Estimates for ideal, clean interfaces

estimated r2SCAN+rVV10 gives cubic MgSe(100) covered by fcc Cu(100) (remark: this method failed a lab check: work of separation) a work of separation of 1.1 J/m^2.

estimated r2SCAN+rVV10 gives cubic La(100) covered by C15 ZrW₂(100) a work of separation of 3.29 J/m^2.

estimated r2SCAN+rVV10 gives hexagonal ZnO(0001)B covered by cubic BAs(111)B a work of separation of 2.6 J/m^2.

estimated r2SCAN+rVV10 gives cubic Ca₃SnO(110) covered by monoclinic TaSb₂(10-1) (remark: this method failed a lab check: work of separation) a work of separation of 1.08 J/m^2.

estimated r2SCAN+rVV10 gives Fm-3m Al(110) on Pnma CaSnO3(001) (remark: this method failed a lab check: work of separation) a work of separation of 2.47 J/m^2.

estimated r2SCAN+rVV10 predicts that cubic BaMoO₃(100) covered by cubic TiN(100) has a work of separation of 1.92 J/m^2.

estimated r2SCAN+rVV10 gives rhombohedral Bi₂Se₃(0001) covered by orthorhombic NaAlF₄(010) a work of separation of 0.21 J/m^2.

estimated r2SCAN+rVV10 gives cubic Xe(100) covered by orthorhombic IrSi(101) (remark: this method failed a lab check: work of separation) a work of separation of 0.24 J/m^2.

estimated r2SCAN+rVV10 gives SiO₂(100) [P4₁2₁2] covered by tetragonal MoO₂(100) (remark: this method failed a lab check: work of separation) a work of separation of 2.75 J/m^2.

estimated r2SCAN+rVV10 gives trigonal CaO₂H₂(0001) covered by cubic V₃Sn(111) (remark: this method failed a lab check: work of separation) a work of separation of 0.9 J/m^2.

estimated r2SCAN+rVV10 predicts that orthorhombic CuTe(001) covered by MoSi2-type TaNi₂(001) has a work of separation of 1.8 J/m^2.

estimated r2SCAN+rVV10 predicts that monoclinic NbAs₂(001) covered by cubic LuPd(110) has a work of separation of 3.28 J/m^2.

estimated r2SCAN+rVV10 gives tetragonal MoSi₂(101) covered by hexagonal Be(10-10) a work of separation of 2.83 J/m^2.

estimated r2SCAN+rVV10 predicts that Ir(111) on top of Nb₂O₅(100) (remark: this method failed a lab check: a work of adhesion's change between two substrates) has a work of separation of 1.26 J/m^2.

estimated r2SCAN+rVV10 gives rock-salt TbAs(100) covered by hexagonal Ti(0001) a work of separation of 2.5 J/m^2.

estimated r2SCAN+rVV10 gives 4H-CdBr₂(0001) covered by cubic LaRu₂(111) (remark: this method failed a lab check: work of separation) a work of separation of 0.83 J/m^2.

estimated r2SCAN+rVV10 predicts that Sb(0001) on top of Ta-terminated tungsten carbide-structured TaN(10−11) (remark: this method has passed no lab check, and failed one on pairs that react) has a work of separation of 2.56 J/m^2.

estimated r2SCAN+rVV10 predicts that tetragonal TeO₂(101) covered by rhombohedral As(0001) (remark: this method failed a lab check: work of separation) has a work of separation of 0.28 J/m^2.

estimated r2SCAN+rVV10 predicts that orthorhombic Bi₂TeO₆(010) covered by fcc Pt(100) (remark: this method failed a lab check: work of separation) has a work of separation of 1.78 J/m^2.

estimated r2SCAN+rVV10 predicts that monoclinic TaON(100) covered by cubic LaSb(100) (remark: this method failed a lab check: work of separation) has a work of separation of 1.03 J/m^2.

estimated r2SCAN+rVV10 gives hexagonal BN(0001) covered by fcc Pb(110) (remark: this method failed a lab check: work of separation) a work of separation of 0.3 J/m^2.

estimated r2SCAN+rVV10 predicts that orthorhombic Bi₂TeO₆(010) covered by spinel MgSc₂S₄(100) has a work of separation of 1.64 J/m^2.

estimated r2SCAN+rVV10 predicts that cuprite Cu₂O(111) covered by rhombohedral Ba₃Nb₂O₈(0001) has a work of separation of 0.6 J/m^2.

estimated r2SCAN+rVV10 predicts that orthorhombic Sr₃Sn₂O₇(100) covered by cubic SrHg(110) (remark: this method failed a lab check: work of separation) has a work of separation of 0.7 J/m^2.